Working with SrTb9Cr5Te4Se18? Remember its ML-estimated electronic dielectric constant is 9.